ML-r²SCAN gives BaSi₃WN₆ in Pnma an elastic shear modulus of 72 GPa. ML-r²SCAN gives a neutral N vacancy in YNiBN in P4/nmm (N-rich) a defect formation enthalpy ΔHf of 3.43 eV.